Crystal	Space group	System	Theory	Remark	Result
MgAlRh4(10-12) slab	P6/mmm	-	ML-r²SCAN+rVV10	-	vacuum work function 4.66 eV
V2Ge3	R-3c	-	ML-r2SCAN meta-GGA	-	formation enthalpy -0.11 eV per atom
Ti2SnC (titanium tin carbide)	P63/mmc	(11-20) surface	ML-RPBE	-	OH adsorption energy using the revised PBE functional of Hammer, Hansen and Nørskov -1.80 eV
Ti3In/HfO2 stack	-	-	ML-r2SCAN meta-GGA	a learned potential made the glass	W_sep (unrelaxed) 2.86 J/m2
TaOCl3	P21/m	-	ML-HSE06 hybrid DFT	-	ε∞ 3.48
Hf₀.₆La₀.₃₅Ge₀.₀₅O₁.₈₂ glass	-	-	ML-r²SCAN+rVV10	a learned potential made the glass	E_form -3.67 eV per atom
melt-quenched amorphous (HfO2)0.66(ZrO2)0.27(SrO)0.07	-	-	ML-r²SCAN+rVV10	a learned potential made the glass	E-modulus 137 GPa
La4NAs	C2/c	-	ML-r2SCAN meta-GGA	-	predicted band-gap energy 0.00 eV
melt-quenched amorphous (MgO)0.55(GeO2)0.45	-	-	ML-r²SCAN+rVV10	a learned potential made the glass	dens. 3.93 g/cm³
cubic ZrRh3(100)/rock-salt KH(100) interface	-	-	ML-r²SCAN+rVV10 with HSE06 band edges	this method failed a lab check	Ec − EF at the interface 0.45 eV
BL PtF4	-	-	ML-r²SCAN+rVV10	this method failed a lab check	work of adhesion 0.307 J/m2
Ti3O2F6	C2/c	-	ML-HSE06 hybrid DFT	-	predicted band-gap energy 1.63 eV
LiAl10In4C2N17	Ama2	-	ML-r2SCAN meta-GGA	without LO-TO splitting	top zone-centre optical mode 1789 cm⁻¹
TcCoIn	I4mm	(101) surface	ML-r2SCAN meta-GGA	-	surface energy σ 1.55 J/m2
Mg4In7Ga4Ag	Amm2	-	ML-r2SCAN meta-GGA	-	formation enthalpy -0.03 eV per atom
GdBiFe2O6	Pmc21	-	ML-r2SCAN meta-GGA	-	mh 1.85 mₑ
body-centered tetragonal In(001)/hexagonal MoSe2(0001) interface	-	-	ML-r²SCAN+rVV10 with HSE06 band edges	this method failed a lab check	Ec − EF at the interface 0.43 eV
Sr3Ge4P6(10-5) slab	P21/m	-	ML-r2SCAN meta-GGA	-	surface energy σ 0.64 J/m2
Sr3TaNb2As6O24	Cm	-	ML-r²SCAN+U	without LO-TO splitting	top zone-centre optical mode 953 cm⁻¹
BiGa3O6	P63/mmc	-	ML-r2SCAN meta-GGA	-	optical dielectric constant calculated with r2SCAN 4.61
ZnAsF5	C2/c	tin atom occupying an arsenic lattice site (SnAs)	ML-r²SCAN with HSE06 band edges	further charges may be stable	(1+/0) charge transition level above the VBM 2.01 eV
melt-quenched amorphous Hf0.63Zr0.37O1.687N0.209	-	-	ML-r2SCAN meta-GGA	a learned potential made the glass	static dielectric constant 22.5
AlSb–CdS heterointerface, (001) orientation, at the in-plane lattice constant of InAs	-	-	ML-HSE06 with spin–orbit coupling	this method failed a lab check	band offset CBM(CdS) − CBM(AlSb) -1.18 eV
Zn3BeSe4	R3m	-	ML-r2SCAN meta-GGA	-	Tr(κL)/3 of the isotopically pure material at 300 K (BTE, r2SCAN functional) 15.8 W/m-K